Estimated by a model fitted to DFT

{"formula": "hexagonal pentatitanium trisilicide (0001)/rhombohedral SrSn₂As₂(0001) stack", "xc": "surrogate r²SCAN+rVV10", "work of separation W_sep [J/m2]": 2}
{"formula": "P2/c LuTaO4(010) on P-3m1 La2O3(0001)", "xc": "surrogate r²SCAN+rVV10", "work of separation W_sep [J/m2]": 1.3}
{"formula": "Pm-3m NdCd(110) on Cmcm ZrGe2(021)", "xc": "surrogate r²SCAN+rVV10", "work of separation W_sep [J/m2]": 2.1}
{"formula": "orthorhombic ruthenium diboride (110)/ilmenite-type calcium stannate (011̄2) stack", "xc": "surrogate r²SCAN+rVV10", "remark": "this method failed a lab check: work of separation", "work of separation W_sep [J/m2]": 2}
{"formula": "monoclinic Pd₇Se₂(001)/hexagonal SrPd₅(101̄0) stack", "xc": "surrogate r²SCAN+rVV10", "work of separation W_sep [J/m2]": 2.7}
{"formula": "I41/amd Mo2N(001) on I4/mmm In(110)", "xc": "surrogate r²SCAN+rVV10", "work of separation W_sep [J/m2]": 2}